compound, space group, system, theory, remark, result
LiAg5I6, P3m1, -, ML-DFT (r2SCAN), -, electronic permittivity by r2SCAN 4.29
film of SrTl(111) on NaCl(100), -, -, ML-r²SCAN+rVV10 with HSE06 band edges, this method failed a lab check, electron barrier 1.33 eV
Bi4Si3O12(100)/RbPrSe2(0001) heterointerface, -, -, ML-r²SCAN+rVV10 with HSE06 band edges, 4f levels left out, valence offset (film less substrate) -2.76 eV
Ca2BiAlS5, Pnma, -, ML-DFT (r2SCAN), -, shear modulus 22.1 GPa
Cd(NH3)CO3, Pna2_1, (010)-oriented surface, ML-r²SCAN+rVV10, -, ionization potential 6.33 eV
a-SiO2 with a Be3Ta metal gate, -, -, ML-DFT (r2SCAN), a learned potential made the glass; this method failed a lab check, effective work function 3.94 eV
Sr2Sn, Pnma, Y_Sr defect, ML-r²SCAN with HSE06 band edges, further charges may be stable, transition level above valence band (+1/0) 0.59 eV
La6GaSi2, P-62m, (10-10)-oriented surface, ML-RPBE, -, adsorption energy of H by RPBE -0.83 eV
Ge2SbTe4, C2/m, -, ML-DFT (r2SCAN), -, resistivity at 300 K 88 μΩ cm
Ag2GeS3(110)/RbLaS2(10-14) heterointerface, -, -, ML-r²SCAN+rVV10 with HSE06 band edges, -, valence offset (film less substrate) 0.64 eV
Gd2MgCoO6, R-3, -, ML-r²SCAN+U, -, estimated band gap 1.69 eV
Ga2Zn, P-3, (0001)-oriented surface, ML-RPBE, -, adsorption energy of N by RPBE 0.78 eV